Estimated by a model fitted to DFT

{"formula": "β-Ga2O3", "sg": "C2/m", "case": "Ti on Ga's site next to interstitial Na", "xc": "surrogate hybrid DFT (HSE06)", "pairing energy for (Ti_Ga-Na_i) (q = +1) formed from Ti_Ga (q = 0) + Na_i (q = +1) (positive means attraction) [eV]": 0.04}
{"formula": "antiferrodistortive TiSrO3", "case": "Hf_Sr-Sc_Ti", "xc": "surrogate hybrid DFT (HSE06)", "pairing energy for (Hf_Sr-Sc_Ti) (q = 0) formed from Hf_Sr (q = +1) + Sc_Ti (q = -1) (positive means attraction) [eV]": 0.04}
{"formula": "monoclinic HfO2", "sg": "P21/c", "case": "As on O's site next to Y on Hf's site", "xc": "ML-predicted hybrid DFT (HSE06)", "pairing energy for Fermi level at the host's own trapped hole's level (positive means attraction) [eV]": 1.32}
{"formula": "CuAu-I ordered GaInAs2", "case": "Cl_As-Na_i, ordered alloy phase", "xc": "ML-hybrid DFT (HSE06)", "pairing energy for (Cl_As-Na_i) (q = +1) formed from Cl_As (q = 0) + Na_i (q = +1) (positive means attraction) [eV]": 0.22}
{"formula": "alpha-Al2O3", "case": "N_O-Be_i", "xc": "surrogate hybrid DFT (HSE06)", "pairing energy for (N_O-Be_i) (q = +5) formed from N_O (q = +3) + Be_i (q = +2) (positive means attraction) [eV]": -1.77}
{"formula": "ZB GaAs", "case": "I_As-Ti_Ga", "xc": "estimated hybrid DFT (HSE06)", "pairing energy for Fermi energy at the valence band edge (positive means attraction) [eV]": -0.41}
{"formula": "zinc blende ZnSe", "case": "S_Se-Cu_i", "xc": "ML-estimated hybrid DFT (HSE06)", "pairing energy for Fermi energy at the conduction band edge (positive means attraction) [eV]": 0.24}
{"formula": "ZnTe", "sg": "F-43m", "case": "Ag_Zn-N_i", "xc": "ML-predicted hybrid DFT (HSE06)", "pairing energy for Fermi energy at the valence band edge (positive means attraction) [eV]": 0.38}
{"formula": "c-In2O3", "case": "Ca_In-Hf_In", "xc": "ML-hybrid DFT (HSE06)", "pairing energy for Fermi energy at mid-gap (positive means attraction) [eV]": 0.54}
{"formula": "diamond cubic Si", "sg": "Fd-3m", "case": "Co_i-Li_i", "xc": "ML-predicted hybrid DFT (HSE06)", "pairing energy for (Co_i-Li_i) (q = 0) formed from Co_i (q = 0) + Li_i (q = +1) + e⁻ (positive means attraction) [eV]": 0.27}
{"formula": "β-Si3N4", "sg": "P6_3/m", "case": "defect pair of a barium substitutional on silicon and interstitial vanadium", "xc": "estimated hybrid DFT (HSE06)", "pairing energy for (Ba_Si-vanadium_i) (q = -1) formed from Ba_Si (q = -2) + vanadium_i (q = +1) (positive means attraction) [eV]": 2.17}
{"formula": "ZrHfO4", "sg": "Pc", "case": "Ga_Zr-Ti_Hf, ordered alloy phase", "xc": "surrogate hybrid DFT (HSE06)", "pairing energy for (Ga_Zr-Ti_Hf) (q = +2) formed from Ga_Zr (q = +1) + Ti_Hf (q = +1) (positive means attraction) [eV]": 0.19}
{"formula": "cubic InP", "sg": "F-43m", "case": "La_In-S_P", "xc": "estimated hybrid DFT (HSE06)", "pairing energy for neutral pair from neutral constituents (positive means attraction) [eV]": 0.15}
{"formula": "ceria (CeO2)", "sg": "Fm-3m", "case": "As on Ce's site next to La on Ce's site", "xc": "estimated hybrid DFT (HSE06)", "pairing energy for (As_Ce-La_Ce) (q = +2) formed from As_Ce (q = +1) + La_Ce (q = +1) (positive means attraction) [eV]": 0.69}
{"formula": "3C-SiC", "sg": "F-43m", "case": "As_Si-P_C", "xc": "ML-hybrid DFT (HSE06)", "pairing energy for (As_Si-P_C) (q = 0) formed from As_Si (q = +1) + P_C (q = +1) + 2 e⁻ (positive means attraction) [eV]": 0}
{"formula": "ZrSiO4", "sg": "I41/amd", "case": "Cl on O's site next to a vacancy of Si", "xc": "ML-predicted hybrid DFT (HSE06)", "pairing energy for neutral pair from neutral constituents (positive means attraction) [eV]": 7.01}
{"formula": "cubic diamond (C)", "case": "Ga_C-Si_C", "xc": "ML-estimated hybrid DFT (HSE06)", "pairing energy for (Ga_C-Si_C) (q = -1) formed from Ga_C (q = -1) + Si_C (q = 0) (positive means attraction) [eV]": -2.82}
{"formula": "alpha-quartz SiO2", "case": "Hf_Si-P_O", "xc": "surrogate hybrid DFT (HSE06)", "pairing energy for (Hf_Si-P_O) (q = -1) formed from Hf_Si (q = 0) + P_O (q = -1) (positive means attraction) [eV]": 0.41}